Estimated by a model fitted to DFT

When the Ag_Si–C_N pair in sinoite (disilicon dinitride oxide) is calculated with ML-predicted HSE06 hybrid DFT (remark: shallow levels aren't counted), the E(-1/0) - E_VBM is 1.66 eV. When a substitutional N atom adjacent to a substitutional vanadium atom in diamond (carbon) is calculated with ML-HSE06 hybrid DFT, the association energy for N_C[0] + vanadium_C[-1] -> (N_C-vanadium_C)[-1] (> 0 is attractive) is 2.65 eV. When the Mg_Si–S_Si pair in 4H-silicon carbide is calculated with ML-estimated HSE06 hybrid DFT, the association energy for Mg_Si[-2] + S_Si[0] -> (Mg_Si-S_Si)[-2] (> 0 is attractive) is 0.61 eV. When the P_O–Na_i pair in monoclinic hafnium oxide [P2_1/c, monoclinic] is calculated with ML-predicted HSE06 hybrid DFT, the association energy for Fermi level in the middle of the gap (> 0 is attractive) is 0.49 eV. When interstitial Co next to interstitial N in diamond cubic Si [Fd-3m] is calculated with surrogate HSE06 hybrid DFT (remark: shallow levels aren't counted), the E(0/+1) - E_VBM is 0.19 eV. When the Ni_Zr–W_Zr pair in m-zirconia is calculated with ML-predicted HSE06 hybrid DFT, the association energy for Fermi level at the host's own trapped hole's level (> 0 is attractive) is -0.18 eV. We ran ML-estimated HSE06 hybrid DFT on the Mg_In–Mn_Ga pair in CuAu-I ordered In0.5Ga0.5As [P-4m2, tetragonal] (alloy in an ordered configuration) (remark: shallow levels aren't counted) and found that its E(-1/0) - E_VBM is 0.04 eV. When the C_i–F_i pair in c-indium oxide is calculated with ML-estimated HSE06 hybrid DFT, the association energy for C_i[+3] + F_i[-1] -> (C_i-F_i)[+2] (> 0 is attractive) is 1.41 eV. We ran surrogate HSE06 hybrid DFT on the Hf_B–O_As pair in cubic boron arsenide and found that its association energy for neutral pair from neutral constituents (> 0 is attractive) is 2.7 eV. We ran surrogate HSE06 hybrid DFT on the In_Cd–Sn_Cd pair in zinc-blende cadmium telluride [F-43m, cubic] (remark: shallow levels aren't counted) and found that its E(+1/+3) - E_VBM is 0.62 eV. When Sb interstitial migration in zinc-blende aluminum arsenide (q=-1) is calculated with ML-estimated r2SCAN meta-GGA, the migration barrier is 1.07 eV. When Ba on Si's site next to Mg on Si's site in beta-Si3N4 [P63/m] is calculated with ML-HSE06 hybrid DFT, the association energy for Fermi level in the middle of the gap (> 0 is attractive) is -0.75 eV. We ran surrogate HSE06 hybrid DFT on the P_O–K_i pair in quartz (silica) [P3_221, trigonal] (remark: shallow levels aren't counted) and found that its E(-2/0) - E_VBM is 7.29 eV. When migration of the Cl_P–V_P pair in zinc-blende indium phosphide (q=+3) is calculated with ML-r2SCAN meta-GGA, the migration barrier is 2.23 eV. When As on Ga's site next to Si on Ga's site in wurtzite GaN [P63mc] is calculated with surrogate HSE06 hybrid DFT (remark: shallow levels aren't counted), the E(+1/+3) - E_VBM is 1.91 eV. When Y on Ti's site next to a vacancy of Ti in tetragonal SrTiO3 [I4/mcm] is calculated with ML-estimated HSE06 hybrid DFT, the association energy for Y_Ti[-1] + V_Ti[0] -> (Y_Ti-V_Ti)[-1] (> 0 is attractive) is 0.13 eV.